Output of a DFT surrogate (not simulated directly):

crystal & symmetry & system & functional & remark & result \\
\hline
Ra₈In₆Se₁₇ & C2/m, No. 12 & - & ML-r2SCAN & - & estimated energy gap 1.96 eV \\
C₁₂H₈Br₂N₂O₂Ru & Pc, No. 7 & - & ML-r2SCAN+rVV10 & - & enthalpy of formation -0.14 eV atom⁻¹ \\
Ag2Be2SnS5 & P1 & - & ML-r2SCAN+rVV10 & - & electron effective mass 0.31 m₀ \\
largely disordered PbRu/ZrO₂, with 7 O/nm² at the interface & - & - & ML-r2SCAN & a learned potential made the glass & unrelaxed interfacial separation energy per unit area 2.21 J/m2 \\
TiSn & Cmcm, No. 63 & (130) face & ML-r2SCAN & - & vacuum work function 4.27 eV \\
amorphous As12Ge12Te57Se19 & - & - & ML-HSE06 & a learned potential made the glass & estimated electronic gap not counting tail states 1.46 eV \\
tetragonal Ti₅Te₄(110) contact to cubic CdTe(110) & - & - & ML-r2SCAN+rVV10 with HSE06 band edges & this method failed a lab check & Schottky barrier to the conduction band 0.12 eV \\
Ca₃H₅Cl & Cmcm, No. 63 & point defect H_Ca & ML-r2SCAN with HSE06 band edges & further charges may be stable & ε(0/−1) − Ev 1.51 eV \\